Neural-network predictions for possibly hypothetical materials:

When Hg₃GeS₂F₆ (space group P3̄m1) is calculated with ML-r2SCAN+rVV10, the conduction-band effective mass is 0.60 m₀. When aluminum arsenide/Hg₀.₁₂₅Mg₀.₈₇₅S₀.₅₆₂₅Se₀.₄₃₇₅ on InP(001) is calculated with ML-HSE06 + spin-orbit coupling (remark: this method failed a lab check), the conduction band step from AlAs to Hg₀.₁₂₅Mg₀.₈₇₅S₀.₅₆₂₅Se₀.₄₃₇₅ is -0.19 eV. We ran an ML model of a dielectric-dependent hybrid + spin-orbit coupling on Sr0.5Pb0.5TiO3/AgTaO3 on SrTiO3(001) (remark: this method failed a lab check) and found that its conduction band step from Sr₀.₅Pb₀.₅TiO₃ to AgTaO₃ is 0.17 eV. When amorphous Al78Zn15Sr7 oxide is calculated with ML-r2SCAN with HSE06's shift (remark: a learned potential made the glass; this method failed a lab check), the estimated Tauc band gap is 4.65 eV. We ran ML-DFT (r2SCAN) on Sr3Y6Ag8Mo2O20 (space group C2) and found that its compression modulus is 107 GPa. We ran ML-r2SCAN+rVV10 on LiTb₂NbO₆ (space group P2₁/c) (remark: 4f levels left out) and found that its estimated band-gap energy is 4.13 eV. We ran ML-DFT (r2SCAN) on MgSc2SiN4 (space group P-1) and found that its εs is 21.5. We ran ML-DD-r2SCANH with spin-orbit coupling on Li₇CdGaSb₂Te₃ (space group P4₂/n) and found that its estimated band-gap energy is 1.64 eV.